Within ML-DFT-r2SCAN, BaMgPd2O6 (P-31m) is found to have an effective mass of holes of 3.3 m_0.
monolayer PtSe2 on TiTe2 was studied in ML-r2SCAN+rVV10 with HSE06 band edges (remark: this method failed a lab check), where its Schottky barrier to the conduction band equals 0.89 eV.
non-crystalline 91Ta$_2$O$_5$-9Sc$_2$O$_3$ (mol%) was studied in ML-r2SCAN with HSE06's shift (remark: a learned potential made the glass; this method failed a lab check), where its estimated optical band gap (Tauc) equals 4.69 eV.
Within ML-r2SCAN+rVV10, Rb4USe5 (I4/m) is found to have an effective mass of holes of 3.4 m_0.
P$_8$PaTiSn$_7$As$_7$O$_{48}$ (C2) was studied in ML-r2SCAN+U, where its K$_0$ equals 71 GPa.
non-crystalline 39.9Sc$_2$O$_3$-60.1SiO$_2$ (mol%) was studied in ML-DFT-r2SCAN (remark: a learned potential made the glass), where its estimated band gap (tail states included) equals 4.28 eV.
Within ML-HSE06 + SOC, the interface of InGaP (In content 75%) with In$_{0.125}$Al$_{0.125}$Ga$_{0.75}$As$_{0.8125}$Sb$_{0.1875}$, pseudomorphic on GaAs(001) (remark: this method failed a lab check) is found to have a ΔE$_c$ (In$_{0.125}$Al$_{0.125}$Ga$_{0.75}$As$_{0.8125}$Sb$_{0.1875}$ relative to In$_{0.75}$Ga$_{0.25}$P) of 0.08 eV.
Nb at the Tc position in potassium pertechnetate (I4$_1$/a) was studied in ML-DD-RSH-CAM (remark: further charges may be stable), where its transition level ε(+/0) measured from the VBM equals 3.96 eV.
non-crystalline 23.5Al$_2$O$_3$-34.9SiO$_2$-30.9ZrO$_2$-10.7K$_2$O (mol%) was studied in ML-DFT-r2SCAN (remark: a learned potential made the glass), where its zero-frequency dielectric constant equals 8.7.
In$_7$Cu$_{16}$ZnGe$_8$Se$_{32}$ (C2) was studied in ML-r2SCANh, where its formation enthalpy equals -0.44 eV atom⁻¹.
Vacancy-mediated Y self-diffusion in Y$_3$Ge$_2$O$_8$Cl (C2/c) (ion charge: 3, path: the easiest) was studied in ML-r2SCAN on a learned potential's paths, where its diffusion energy barrier equals 2.33 eV.
non-crystalline Si$_{0.56}$Al$_{0.44}$O$_{0.985}$N$_{0.53}$ was studied in ML-DFT-r2SCAN (remark: a learned potential made the glass), where its estimated band gap (tail states included) equals 3.54 eV.
non-crystalline 62.6Al$_2$O$_3$-30.9MgO-6.5SiO$_2$ (mol%) was studied in ML-DFT-r2SCAN (remark: a learned potential made the glass), where its zero-frequency dielectric constant equals 8.5.
Within ML-r2SCAN with HSE06's shift, non-crystalline As$_{45}$Ge$_{30}$Se$_{25}$ (remark: a learned potential made the glass; this method failed a lab check) is found to have an estimated optical band gap (Tauc) of 0.80 eV.
Within ML-DFT-r2SCAN, Zr$_3$Al$_2$Mo$_2$(223) surface (Cmmm) is found to have a surface formation energy of 2.04 J m-2.
Within ML-DFT-r2SCAN, the (10-12) surface of Sn3O (P63/mmc) is found to have an E$_{vac}$ − E$_F$ of 4.18 eV.